Estimated by a model fitted to DFT

surrogate HSE06 predicts that the (P(Si)–N(i)) defect complex in alpha-quartz SiO2 (P3221) has a binding energy Eb (positive means attraction) for neutral defects of 4.55 eV. surrogate HSE06 gives the (Si(In)–Ti(In)) defect complex in bixbyite In2O3 (Ia-3) a binding energy Eb (positive means attraction) for neutral defects of -0.03 eV. ML-estimated HSE06 predicts that the complex formed by Sb at the C position and vanadium at the Si position in 4H-SiC has a binding energy Eb (positive means attraction) for EF at midgap of 0.9 eV. ML-predicted HSE06 gives a vacancy of Si next to interstitial vanadium (V, which isn't a vacancy) in diamond cubic Si (Fd-3m) a binding energy Eb (positive means attraction) for Vac(Si)⁻ + vanadium(i)⁰ ⇌ (Vac(Si)-vanadium(i))⁻ of 3.01 eV. ML-estimated HSE06 gives the (Zr(Mo)–O(i)) defect complex in molybdenite (MoS2) (P63/mmc) a binding energy Eb (positive means attraction) for Zr(Mo)²⁻ + O(i)⁰ + h⁺ ⇌ (Zr(Mo)-O(i))⁻ of 0.44 eV. ML-predicted HSE06 gives the (Na(Al)–P(N)) defect complex in AlN a binding energy Eb (positive means attraction) for Na(Al)⁻ + P(N)⁰ ⇌ (Na(Al)-P(N))⁻ of 1.04 eV. estimated HSE06 predicts that the (Mg(Ga)–Mn(i)) defect complex in GaAs has a binding energy Eb (positive means attraction) for neutral defects of 1.41 eV. ML-estimated HSE06 gives the (F(N)–Na(Ga)) defect complex in GaN a binding energy Eb (positive means attraction) for neutral defects of 6.68 eV. ML-predicted HSE06 gives the (As(O)–Nb(Hf)) defect complex in monoclinic HfO2 a binding energy Eb (positive means attraction) for Fermi level at the host's own trapped hole's level of -1.14 eV. surrogate HSE06 gives Cu on Zn's site next to Hf on Zn's site in wurtzite ZnO (P63mc) a binding energy Eb (positive means attraction) for EF at the VBM of -0.05 eV. estimated HSE06 predicts that the (Cl(O)–C(i)) defect complex in sapphire (Al2O3) has a binding energy Eb (positive means attraction) for Cl(O)⁺ + C(i)⁰ ⇌ (Cl(O)-C(i))⁺ of 0.36 eV. surrogate HSE06 gives Mn on Zn's site next to a vacancy of O in InGaZnO4 (P2/m) (an ordered alloy) a binding energy Eb (positive means attraction) for EF at the CBM of 0.03 eV. ML-HSE06 gives the (Ca(Zr)–K(i)) defect complex in monoclinic ZrO2 (P21/c) a binding energy Eb (positive means attraction) for Ca(Zr)⁰ + K(i)⁺ ⇌ (Ca(Zr)-K(i))⁺ of 0.42 eV. ML-predicted HSE06 gives the (S(O)–Ti(Sn)) defect complex in α-SnO a binding energy Eb (positive means attraction) for neutral defects of 0.03 eV. surrogate HSE06 gives Sb on Ge's site next to interstitial Co in diamond-cubic Ge (Fd-3m) a binding energy Eb (positive means attraction) for Sb(Ge)⁺ + Co(i)⁺ + 2 e⁻ ⇌ (Sb(Ge)-Co(i))⁰ of -0.15 eV. ML-HSE06 gives the (Fe(Sc)–Sc(i)) defect complex in cubic Sc2O3 (Ia-3) a binding energy Eb (positive means attraction) for Fe(Sc)⁻ + Sc(i)⁰ ⇌ (Fe(Sc)-Sc(i))⁻ of 2.14 eV.